Machine-learning estimates, not calculations

Calculations on Fm-3m Co2MnSi(111) on P-3m1 Ag2BaS2(0001) with ML-estimated r2SCAN+rVV10 (remark: this method failed a lab check: work of separation) yield an ideal work of separation (W_sep) of 1.83 J/m².
Calculations on Cmcm HfSi2(010) on Fdd2 Ag2O3(010) with ML-estimated r2SCAN+rVV10 (remark: this method failed a lab check: work of separation) yield an ideal work of separation (W_sep) of 9.98 J/m².
Calculations on P6/mmm LaCu2(10-11) on top of R-3m Ge4As2Te7(0001) with ML-estimated r2SCAN+rVV10 (remark: this method failed a lab check: work of separation) yield an ideal work of separation (W_sep) of 1.27 J/m².
Calculations on P6_422 TaSi2(0001) on top of F-43m BeTe(100) with ML-estimated r2SCAN+rVV10 (remark: this method failed a lab check: work of separation) yield an ideal work of separation (W_sep) of 1.71 J/m².